Properties predicted by machine learning for possibly hypothetical materials (not simulated directly)

Compound & Space group & Functional & Debye temperature [K] \\
\hline
Au$_2$Sn$_3$O$_6$ & R$\bar{3}$m, rhombohedral & ML-r2SCAN+rVV10 & 262 \\
Ca$_3$Sc$_8$ & Immm, orthorhombic & ML-DFT (r2SCAN) & 325 \\
Sc$_4$WAl$_3$ & P4/mmm, tetragonal & ML-DFT (r2SCAN) & 414 \\
PdMgIn$_2$ & P$\bar{3}$m1, trigonal & ML-DFT (r2SCAN) & 219 \\
Cd$_4$SrS$_5$ & I4/mmm, tetragonal & ML-r2SCAN+rVV10 & 296 \\
MnV$_3$Te$_6$ & P6$_3$22, hexagonal & ML-DFT (r2SCAN) & 239 \\
Mn$_2$Cr$_3$W(PO$_4$)$_6$ & P2$_1$/c, monoclinic & ML-r2SCAN+U & 562 \\
Mn$_6$PtGa$_2$ & P$\bar{6}$2m, hexagonal & ML-DFT (r2SCAN) & 349 \\
Ba$_2$La(BO$_3$)$_2$Cl & P2$_1$/m, monoclinic & ML-DFT (r2SCAN) & 310 \\
Sr$_2$Te$_3$ & P$\bar{1}$, triclinic & ML-r2SCAN+rVV10 & 168 \\
LuMnB$_2$ & Pnma, orthorhombic & ML-DFT (r2SCAN) & 555 \\
Fe$_2$RhAl$_8$ & C2/m, monoclinic & ML-DFT (r2SCAN) & 533 \\
Bi$_2$MnGeO$_6$ & R3, rhombohedral & ML-DFT (r2SCAN) & 277 \\
Zr$_3$CuPt$_2$Zn$_2$Ga & Amm2, orthorhombic & ML-DFT (r2SCAN) & 316 \\
Y$_7$SbP$_5$ & Cmcm, orthorhombic & ML-r2SCAN+rVV10 & 377 \\
Sr$_2$Pt$_3$NaGa$_4$ & P$\bar{4}$m2, tetragonal & ML-DFT (r2SCAN) & 189 \\
C$_4$H$_{14}$N$_2$O$_6$P$_2$Sr$_2$ & P2, monoclinic & ML-r2SCAN+rVV10 & 378 \\
NiMnRuP2 & I-4m2 & ML-DFT (r2SCAN) & 477 \\
Sc$_4$PdAl$_3$ & P4/mmm, tetragonal & ML-DFT (r2SCAN) & 406 \\
Mg$_3$Zn$_4$Al$_2$ & C2/m, monoclinic & ML-DFT (r2SCAN) & 336 \\
Ir$_4$GaAl$_5$ & P4/mmm, tetragonal & ML-DFT (r2SCAN) & 406 \\
KEuAsO$_4$ & P2$_1$/m, monoclinic & ML-DFT (r2SCAN) & 259 \\
Y$_5$Si$_2$Sn & I4/mcm, tetragonal & ML-DFT (r2SCAN) & 309 \\
Ti$_2$In$_3$ & I4/mmm, tetragonal & ML-DFT (r2SCAN) & 327 \\